MgNiRhIn (F$\bar{4}$3m, cubic)
functional: ML-r2SCAN
unscreened plasma energy of free electrons: 5.27 eV

Y$_{12}$TiMnAu$_{10}$ (Cmmm, orthorhombic)
functional: ML-r2SCAN
unscreened plasma energy of free electrons: 3.33 eV

CaZnAg$_{6}$ (Pm$\bar{3}$, cubic)
functional: ML-r2SCAN
unscreened plasma energy of free electrons: 5.30 eV

Sc$_{3}$B$_{2}$ (R$\bar{3}$c, rhombohedral)
functional: ML-r2SCAN
unscreened plasma energy of free electrons: 2.50 eV

TaV$_{2}$W$_{3}$Mn$_{6}$ (Cmmm, orthorhombic)
functional: ML-r2SCAN
unscreened plasma energy of free electrons: 4.45 eV

AuZn$_{5}$Mg$_{2}$ (Cm, monoclinic)
functional: ML-r2SCAN
unscreened plasma energy of free electrons: 6.93 eV

La$_{3}$CBi (Pm$\bar{3}$m, cubic)
functional: ML-r²SCAN+rVV10
unscreened plasma energy of free electrons: 4.39 eV

YCuCo$_{6}$ (P4/mmm, tetragonal)
functional: ML-r2SCAN
unscreened plasma energy of free electrons: 4.06 eV

Ca$_{3}$Sc$_{3}$Ti$_{2}$In$_{3}$Si$_{2}$Pt$_{10}$ (Imm2, orthorhombic)
functional: ML-r2SCAN
unscreened plasma energy of free electrons: 2.18 eV

Ti$_{8}$Sc$_{4}$O$_{3}$ (C2/m, monoclinic)
functional: ML-r2SCAN
unscreened plasma energy of free electrons: 1.97 eV

Hf$_{2}$Mg$_{3}$Ti$_{2}$AlCu$_{4}$Pd$_{4}$ (P$\bar{4}$m2, tetragonal)
functional: ML-r2SCAN
unscreened plasma energy of free electrons: 3.63 eV

Y$_{4}$Th$_{3}$Zr$_{8}$ScSb$_{16}$ (P2/m, monoclinic)
functional: ML-r2SCAN
unscreened plasma energy of free electrons: 4.00 eV